Estimates from a network trained on simulations for possibly hypothetical materials (not first-principles results)

Within ML-r2SCAN, amorphous S62Ta31Sc7 oxide (remark: a learned potential made the glass) is found to have a formation energy E_f of -2.45 eV per atom.